compound  symmetry  method  upper limit of the phonon spectrum [cm^-1]
ZnHgS2  Pmc21  ML-DFT (r2SCAN)  330
CdMnTi2O6  R3  ML-r2SCAN+U  724
monoclinic La₂Zn₃Te₃Pd₂Ru₃Au₂  Cm, monoclinic  ML-DFT (r2SCAN)  247
ZrNi4N2  P42/mnm  ML-DFT (r2SCAN)  702
Cd3SSe2  Cc  ML-r2SCAN+rVV10  284
tetragonal zinc bismuth sulfide (ZnBi₂S₄)  P4₁22, tetragonal  ML-DFT (r2SCAN)  321
orthorhombic Na₄Li₂ZnCd₂F₁₂  Pnma, orthorhombic  ML-r2SCAN+rVV10  545
rhombohedral thallium scandium sulfide (TlScS₂)  R-3m, rhombohedral  ML-r2SCAN+rVV10  361
monoclinic Ba₄TeSeS₂  P2/m, monoclinic  ML-r2SCAN+rVV10  227
cubic zinc sulfide (ZnS₂)  Pa-3, cubic  ML-DFT (r2SCAN)  490
HfTi4Si7O24  C2/c  ML-DFT (r2SCAN)  1213
monoclinic MnO₂(O₂)  C2/m, monoclinic  ML-r2SCAN+rVV10  1677
orthorhombic potassium sodium manganese oxide (KNaMnO₂)  Cccm, orthorhombic  ML-r2SCAN+U  591
monoclinic Ba₃Al₁₂Te₁₄Se₇  Pc, monoclinic  ML-r2SCAN+rVV10  419
EuCl2  Pbca  ML-DFT (r2SCAN)  231
rhombohedral zinc tungsten oxide (Zn₂W₃O₈)  R3m, rhombohedral  ML-DFT (r2SCAN)  829
orthorhombic FeAsO₄  Cmcm, orthorhombic  ML-r2SCAN+U  942
hexagonal Rb₃OCl  P6₃/mmc, hexagonal  ML-r2SCAN+rVV10  341
cubic scandium hafnium oxide (Sc₂Hf₂O₇)  Fd-3m, cubic  ML-DFT (r2SCAN)  826
cubic barium strontium oxide (BaSr₃O₄)  Pm-3m, cubic  ML-r2SCAN+rVV10  460
tetragonal silver zirconium fluoride (Ag₂ZrF₆)  P4₂/mnm, tetragonal  ML-DFT (r2SCAN)  588
orthorhombic lutetium gallium oxide (LuGaO₃)  Pnma, orthorhombic  ML-DFT (r2SCAN)  693
orthorhombic CaSe₂O₅  Pbcn, orthorhombic  ML-r2SCAN+U  914
monoclinic sodium copper gallium fluoride (NaCuGaF₆)  P2₁/c, monoclinic  ML-DFT (r2SCAN)  623
monoclinic BaLiCu₂SF₆  Cm, monoclinic  ML-DFT (r2SCAN)  602
hexagonal Ca₅Cr₃O₁₂I  P6₃, hexagonal  ML-r2SCAN+U  897
Sc2CBr2  R-3m  ML-r2SCAN+rVV10  631
rhombohedral gold magnesium selenide (Au₂MgSe₂)  R-3m, rhombohedral  ML-DFT (r2SCAN)  288
orthorhombic platinum tin sulfide (PtSn₂S₆)  Pbcn, orthorhombic  ML-r2SCAN+rVV10  373
monoclinic KBa₃Zn₁₆Te₁₅S₅  P2₁, monoclinic  ML-r2SCAN+rVV10  326
monoclinic LaZr₂IO₆  C2/c, monoclinic  ML-DFT (r2SCAN)  729
monoclinic strontium copper germanide (Sr₃CuGe₃)  C2/m, monoclinic  ML-DFT (r2SCAN)  218